Estimates, from a fitted model

# ML-estimated band gap [eV]; ML-estimated fusion temperature [kelvins]; ML-estimated electronic permittivity
Lu0.99Y0.01ScO3, 5.89 2420 4.16
Bi1.94Sc0.06Se3, 0.42 1005 21.2
Ga1.03Sb0.97Te0.15, 0.70 946 14.6
La2MgS4, 2.87 1736 6.2
RbCeCuS3, 1.65 1295 5.7
Ba1.35Sr0.65NiWO6, 3.13 2095 4.42
Mg0.97Mn0.03O2H2, 5.31 1000 2.53
HfMn2Cu2S5, 1.71 1410 7.9
In3AgSb2Te2, 0.28 911 11.4
HSbO2, 3.43 680 4.06
Tb4Y3Ga9O24, 4.68 1992 3.65
MoTe1.9As0.1, 0.63 1390 16.6
CsHf1.12W0.88O6 (Fd-3m), 3.52 1880 3.85
RbPrHg3Te3Se2, 1.24 1027 8.5
Rb9In13S24, 2.99 1185 4.33
Ba3Ag2(GeS4)2, 2.72 1331 5.5